Estimated by a model fitted to DFT

titanium nitride (100)/SrCuAs(0001) interface by ML-estimated r2SCAN+rVV10 (remark: this method failed a lab check: work of separation) -> work of separation (WoS) 0.6 J m-2
I4/mmm SrGa4(101) on Pnma NiSi(001) by ML-estimated r2SCAN+rVV10 -> work of separation (WoS) 2.1 J m-2
R3m NiS(11-20) on R-3 ZnSnF6(01-12) by ML-estimated r2SCAN+rVV10 (remark: this method failed a lab check: work of separation) -> work of separation (WoS) 0.5 J m-2
Cu$_{6}$Sn$_{5}$(100)/rubidium hexachlorostannate (110) interface by ML-estimated r2SCAN+rVV10 (remark: this method failed a lab check: work of separation) -> work of separation (WoS) 0.4 J m-2
platinum silicide (100)/strontium(0001) interface by ML-estimated r2SCAN+rVV10 -> work of separation (WoS) 2.6 J m-2
YIr$_{2}$(111)/cubic boron nitride (111)A interface by ML-estimated r2SCAN+rVV10 (remark: this method failed a lab check: work of separation) -> work of separation (WoS) 3.4 J m-2
Pm-3m RuAl(111) on P6/mmm TiB2(10-12) by ML-estimated r2SCAN+rVV10 -> work of separation (WoS) 5.1 J m-2
ditantalum silicide (101)/SrZn$_{2}$P$_{2}$(10-11) interface by ML-estimated r2SCAN+rVV10 (remark: this method failed a lab check: work of separation) -> work of separation (WoS) 1.9 J m-2